Properties predicted by machine learning for materials that may not exist:

Calculations on amorphous Y52Mg26Ge22 oxide with ML-r²SCAN (remark: a learned potential made the glass) yield a static dielectric constant of 14.6.
Calculations on monoclinic Pd$_{8}$Ge$_{2}$Si (C2/m, no. 12) with ML-r²SCAN yield a plasma frequency of 4.72 eV.
With ML-r2SCAN, quasi-harmonic to first order, we obtain for orthorhombic strontium lead oxide Sr$_{3}$Pb$_{4}$O$_{9}$ (Cmm2, no. 35) a mean linear thermal expansion at 300 K by r2SCAN of 9.8 10⁻⁶/K.
With ML-r2SCAN+rVV10, we obtain for amorphous Nb60Hf40 oxide (remark: a learned potential made the glass) a formation energy of -3.17 eV/atom.
With ML-HSE, we obtain for zircon-type gadolinium arsenate an electronic permittivity of 3.26.
With ML-r²SCAN, we obtain for monoclinic lanthanum yttrium cobalt germanide LaYCoGe$_{2}$ (P2$_{1}$, no. 4) a shear modulus of 45.4 GPa.
Calculations on InAs/GaP0.4375Sb0.5625 on Al0.25Ga0.75As(001) with ML-HSE06+SOC (remark: this method failed a lab check) yield an electron barrier from the first layer into the second of 0.92 eV.
With ML-BEEF-vdW, on RPBE's structures, we obtain for a (0001)-oriented hexagonal intermetallic Pd$_{2}$Sr surface (P6$_{3}$/mmc, no. 194) an adsorption energy of H by BEEF-vdW of -0.60 eV.
With ML-r²SCAN, we obtain for orthorhombic NiAsTe (Pnma, no. 62) (remark: without LO-TO splitting) a top optical phonon of 246 cm-1.
With ML-r2SCAN+rVV10 with HSE06 band edges, we obtain for Fm-3m TiC(100) on Fm-3m BaS(100) (remark: this method failed a lab check) an electron barrier of 1.53 eV.
Calculations on interstitial As in CdAlSiAs3 (P31) with ML-HSE (remark: further charges may be stable) yield a transition level above valence band (+1/0) of 0.59 eV.
With ML-r²SCAN, we obtain for monoclinic indium yttrium aluminum oxide In$_{2}$YAlO$_{6}$ (Cm, no. 8) a shear modulus of 67 GPa.